| Crystal | Space group | Theory | Estimated VBM–CBM gap [eV] |
|---|---|---|---|
| monoclinic PbInO(AsO4) | Pc | ML-GW (G0W0@r2SCAN) | 4.86 |
| monoclinic K2MgSi2S6 | P21/c | an ML model of an optimally tuned hybrid | 5.47 |
| orthorhombic Na5V3F14 | Cccm | ML-hybrid DFT (HSE06) | 3.48 |
| cubic Mg6PbO8 | Fm-3m | ML-GW (G0W0@r2SCAN) | 5.00 |
| triclinic C28H29NO5 | P1 | ML-hybrid DFT (HSE06) | 3.91 |
| rhombohedral Cs2LiPt3F12 | R-3 | ML-hybrid DFT (HSE06) | 1.24 |
| tetragonal Na5CoO2Te | P4/mmm | ML-hybrid DFT (HSE06) | 2.50 |
| KLiPaTe3 | P21/m | ML-hybrid DFT (HSE06) | 2.00 |
| orthorhombic Y2TeS2 | Immm | ML-GW (G0W0@r2SCAN) | 3.15 |
| Y6As2O3Se | I4/mmm | ML-hybrid DFT (HSE06) | 0.00 |
| rhombohedral RbK2Ag3As2 | R-3m | ML-hybrid DFT (HSE06) | 1.69 |
| triclinic Ac3Tl3Ag2Ge3Se15 | P-1 | ML-hybrid DFT (HSE06) | 1.66 |
| tetragonal Ta9O21(AsO4) | I-4 | ML-GW (G0W0@HSE06) | 5.25 |
| trigonal TlAgSO4 | P31c | ML-hybrid DFT (HSE06) | 4.56 |
| monoclinic Na2Sr7Ga6F34 | C2/m | ML-hybrid DFT (HSE06) | 8.42 |
| orthorhombic Li10ScTlBr16 | Cmmm | ML-hybrid DFT (HSE06) | 2.65 |
| tetragonal Fr2MnBr4 | I4/mmm | ML-hybrid DFT (HSE06) | 4.49 |
| SrNbSbO6 | P-31c | ML-hybrid DFT (HSE06) | 4.38 |
| monoclinic Hf2Ti2C3 | C2/m | ML-hybrid DFT (HSE06) | 0.00 |
| KBi5Nb4O18 | Cm | ML-hybrid DFT (HSE06) | 3.89 |
| Al3V8P6IrO33 | P1 | ML-hybrid DFT (HSE06) | 1.59 |
| monoclinic Sn3SeS2 | C2/m | ML-hybrid DFT (HSE06) | 0.00 |
| C13H12MnN8 | Pnnm | ML-hybrid DFT (HSE06) | 3.60 |
| hexagonal Sc2GaN3 | P63mc | ML-hybrid DFT (HSE06) | 2.19 |